Approximate values from a learned model for real and hypothetical materials

crystal, theory, remark, formation energy [eV/atom]
amorphous hafnium titanium zirconium aluminum oxide (Hf0.34Ti0.25Zr0.21Al0.2O1.9), ML-r²SCAN+rVV10, a learned potential made the glass, -3.52